Surrogate-model predictions

surrogate HSE06 gives Na on Zr's site next to Ta on Zr's site in baddeleyite (ZrO2) a binding energy (positive if they attract) (Na_Zr(-1) + Ta_Zr(+1) → Na_Zr–Ta_Zr(0)) of 0.33 eV.

surrogate HSE06 predicts that a Co_i interstitial next to a Co atom at an interstitial site in diamond cubic Si has a fixed-charge binding energy (q = +2) of -0.26 eV.

surrogate HSE06 predicts that a complex of As substituting for O and substitutional Fe on the Hf sublattice in monoclinic HfO2 has a binding energy (positive if they attract) (As_O(+4) + Fe_Hf(-1) → As_O–Fe_Hf(+3)) of 3.09 eV.

ML-predicted HSE06 predicts that O on the N sublattice and the Cl interstitial side by side in c-BN has a neutral binding energy of 3.75 eV.